Calculated results with some random noise added

monoclinic ZrO2, Ga on the Zr sublattice in the first coordination shell of the Sr-on-Zr substitution | approximate HSE06 (remark: the host may rearrange around Ga_Zr–Sr_Zr(0); the host may rearrange around Ga_Zr–Sr_Zr(-1)) | thermodynamic 0/-1 level above the valence band 0.75 eV
InGaZnO4 (space group P2/m), substitutional Li on the Zn sublattice next to the In vacancy, an ordered alloy | approximate HSE06 (remark: Li_Zn–v_In(+1) can rearrange into a lower defect; the host may rearrange around Li_Zn–v_In(+1); a lower state of Li_Zn–v_In(+1) may be missing; Li_Zn–v_In(0) can rearrange into a lower defect; the host may rearrange around Li_Zn–v_In(0); Li_Zn–v_In can rearrange into a lower defect) | transition level above valence band (+1/0) 0.36 eV
α-Al2O3, Y at a site normally held by Al next to the C_O substitutional defect | approximate HSE06 | pair binding energy (C_O(0) + Y_Al(0) → C_O–Y_Al(0)) 0.66 eV
polar orthorhombic HfO2, Mg at a site normally held by Hf with Sc at a site normally held by Hf as its nearest neighbour | approximate HSE06 (remark: the host may rearrange around Mg_Hf(+1)) | energy gain upon Mg_Hf(+1) + Sc_Hf(-1) → Mg_Hf–Sc_Hf(0) 1.22 eV
diamond cubic Si (space group Fd-3m), O_i defect as a nearest neighbour of the N_Si substitutional defect | approximate HSE06 | binding energy (positive if they attract) (N_Si(0) + O_i(0) → N_Si–O_i(0)) 1.06 eV
CdTe, Au on interstitial sites in charge state +1, zinc-blende | approximate r2SCAN | migration energy (in all three dimensions) 0.24 eV
h-BN (space group P63/mmc), complex of the Be_B substitutional defect and Be substituting for B at nearest-neighbour separation | approximate HSE06 | E_B (neutral) 0.92 eV
LiTaO3 (space group R3c), Sb migration by the interstitial mechanism, rhombohedral, charge +3 | approximate r2SCAN | long-range migration barrier (within the (0 0 1) plane) 4.03 eV